# Approximate values from a learned model for materials that may not exist (not first-principles results)

| Formula | Theory | Unrelaxed work of separation [J/m²] |
|---|---|---|
| CoSi₂ (110)–1L ZrS₂ interface | ML-r2SCAN+rVV10 | 0.78 |
| Al (100)–1L ZrSe₃ interface | ML-r2SCAN+rVV10 | 1.03 |